Rough figures, taken from calculations and perturbed at random

According to approximate HSE06, the niobium-hydrogen pair (Nb_Zr–H_i) in monoclinic ZrO2 has a binding energy (positive if they attract) (between neutral defects) of 1.9 eV.

According to approximate HSE06, Al on Sn's site next to Ga on Sn's site in rutile SnO2 (space group P42/mnm) has a binding energy (positive if they attract) (Al_Sn(0) + Ga_Sn(-1) → Al_Sn–Ga_Sn(-1)) of 0.6 eV.

According to approximate HSE06, the calcium-lithium pair (Ca_Ga–Li_i) in GaN has a binding energy (positive if they attract) (Fermi level at the valence band's top) of 0.32 eV.

At the approximate HSE06 level, the magnesium-zinc pair (Mg_Cu–Zn_Cu) in cuprite (Cu2O) (remark: the host may rearrange around Mg_Cu–Zn_Cu(0)) shows a binding energy (positive if they attract) (Mg_Cu(0) + Zn_Cu(0) → Mg_Cu–Zn_Cu(0)) of 1.4 eV.

According to approximate r2SCAN, titanium-vacancy-assisted migration of titanium-site silver in rocksalt TiC (remark: The search reached its limit of time before it had tried every likely hop, so a lower path is likelier than usual; The C atoms round a vacancy of Ti can bond to each other in many ways, of which a search meets only some) has a migration barrier (in all three dimensions) of 5.36 eV.

According to approximate HSE06, La on Al's site next to interstitial H in α-Al2O3 (space group R-3c) has a binding energy (positive if they attract) (La_Al(0) + H_i(-1) → La_Al–H_i(-1)) of -0.09 eV.

At the approximate HSE06 level, P on Si's site next to a vacancy of Si in 4H-SiC (space group P63mc) (remark: P_Si–v_Si can rearrange into a lower defect; v_Si(-4) may not be converged; v_Si can rearrange into a lower defect) shows a binding energy (positive if they attract) (P_Si(+1) + v_Si(-4) → P_Si–v_Si(-3)) of 1.98 eV.

According to approximate HSE06, the nitrogen-tantalum pair (N_S–Ta_Mo) in 2H-MoS2 (space group P63/mmc, #194) has a transition level above valence band (0/-1) of 0.08 eV.

According to approximate HSE06, Sn on In's site next to interstitial O in bixbyite In2O3 (space group Ia-3) has a binding energy (positive if they attract) (Sn_In(+1) + O_i(-2) → Sn_In–O_i(-1)) of 0.64 eV.

According to approximate HSE06, P on Te's site next to a vacancy of Zn in ZnTe (space group F-43m) (remark: P_Te–v_Zn can rearrange into a lower defect) has a binding energy (positive if they attract) (P_Te(-1) + v_Zn(-2) → P_Te–v_Zn(-3)) of -1.32 eV.

At the approximate HSE06 level, the carbon-lutetium pair (C_O–Lu_Hf) in monoclinic HfO2 shows a binding energy (positive if they attract) (C_O(+3) + Lu_Hf(-1) → C_O–Lu_Hf(+2)) of 0.97 eV.

According to approximate HSE06, O on As's site next to interstitial H in zinc-blende GaAs (space group F-43m) has a transition level above valence band (+2/0) of 0.37 eV.

According to approximate HSE06, the aluminum-vacancy pair (Al_Mg–V_Mg) in MgO has a binding energy (positive if they attract) (Al_Mg(+1) + v_Mg(-1) → Al_Mg–v_Mg(0)) of 0.61 eV.

At the approximate HSE06 level, the aluminum-niobium pair (Al_Ti–Nb_Ti) in rutile (TiO2) (remark: sensitive to the host's soft mode) shows a transition level above valence band (+1/0) of 0.63 eV.

At the approximate HSE06 level, the arsenic-hydrogen pair (As_B–H_i) in cubic BAs (space group F-43m, #216) shows a transition level above valence band (0/-1) of 1.85 eV.

According to approximate HSE06, the antimony-vacancy pair (Sb_Si–V_Si) in Si has a transition level above valence band (+1/0) of 0.16 eV.

According to approximate r2SCAN, migration of the palladium interstitial in ZnSe (q = 0) (remark: The lowest form's or the saddle's largest moves, in the smaller cell and then in HSE06, add up to over 0.8 Å, so HSE06's value is less sure) has a migration barrier (in all three dimensions) of 0.32 eV.

According to approximate HSE06, the beryllium-germanium pair (Be_Ga–Ge_Ga) in β-Ga2O3 has a transition level below conduction band (+1/0) of 3.12 eV.

According to approximate HSE06, the boron-hafnium pair (B_Al–Hf_Al) in AlN has a binding energy (positive if they attract) (Fermi level at mid-gap) of 0.45 eV.

At the approximate HSE06 level, the vacancy-hydrogen pair (V_O–H_i) in hexagonal La2O3 (space group P-3m1, #164) shows a binding energy (positive if they attract) (v_O(+2) + H_i(+1) → v_O–H_i(+3)) of 0.04 eV.

At the approximate HSE06 level, the tin-carbon pair (Sn_C–C_i) in cubic diamond (C) (remark: Sn_C–C_i(-1) may not be converged; Sn_C–C_i(-2) may not be converged) shows a transition level above valence band (-1/-2) of 4.43 eV.

At the approximate HSE06 level, migration of the tin interstitial in rhombohedral LiTaO3 (q = +2) shows a migration barrier (in all three dimensions) of 3.3 eV.

At the approximate HSE06 level, the nitrogen-vacancy pair (N_P–V_In) in InP (remark: N_P–v_In can rearrange into a lower defect) shows a transition level above valence band (-2/-3) of 1.25 eV.

At the approximate HSE06 level, the boron-germanium pair (B_Si–Ge_Si) in low quartz (SiO2) (remark: the host may rearrange around B_Si–Ge_Si(-3); some electrons of B_Si–Ge_Si(-3) may be the host's own; B_Si–Ge_Si(-3) may not be converged) shows a binding energy (positive if they attract) (Fermi level at the conduction band's bottom) of 0.62 eV.